Machine-learning estimates, not calculations

* β-Si3N4 in P63/m, complex of the Si vacancy and an extra, interstitial Mn atom: ML-HSE06 stabilization energy of the pair in v_Si(0) + Mn_i(+2) → v_Si–Mn_i(+2) 4.19 eV